Surrogate-model predictions for materials that may not exist (not first-principles results).

| crystal | symmetry | case | functional | remark | result |
|---|---|---|---|---|---|
| PtGeO₄ | P2/m | - | ML-DFT-HSE06 | - | predicted band gap 2.01 eV |
| PtSi(101)/Nb₃Al₂C(100) stack | - | - | ML-r2SCAN+rVV10 | this method failed a lab check | work of separation 3.59 J m⁻² |
| largely disordered Sc₃Pt on top of a-HfSiO₄ | - | - | ML-DFT-r2SCAN | a learned potential made the glass; this method failed a lab check | EWF 3.69 eV |
| CoMg₃B₈Ga₈ | P2 | - | ML-DFT-r2SCAN | - | formation energy per atom -0.09 eV per atom |
| TlCr₃O₈ | P4₂/m | - | ML-r2SCAN+U | - | bulk modulus 34.8 GPa |
| amorphous Al47Sb40Te13 | - | - | ML-DFT-r2SCAN | a learned potential made the glass | zero-frequency dielectric constant 17.3 |
| glassy 64.2Al₂O₃-24.5Ta₂O₅-11.3SiO₂ (mol%) | - | - | an ML model of a learned potential | - | mass density ρm 4.48 g/cm³ |
| Lu₂Al₁₉In₇Sb₄P₂₄ | P2₁/m | - | ML-r2SCAN+rVV10 | - | predicted band gap 0.78 eV |
| amorphous N78Zr22 oxide | - | - | ML-r2SCAN+rVV10 | a learned potential made the glass | material density 3.73 g/cm³ |
| PtGa2 on 4H-SiC(000-1) | - | - | ML-DFT-r2SCAN | - | interfacial energy 1.59 J m⁻² |
| MgBON | P2₁/c | - | ML-DFT-r2SCAN | without LO-TO splitting | highest-frequency Γ mode without LO–TO splitting 1383 cm-1 |
| Ag₂CdPbS₄ | Pmn2₁ | Agᵢ migration, ion charge: 1, path: the easiest | ML-r2SCAN on a learned potential's paths | - | migration energy barrier 0.16 eV |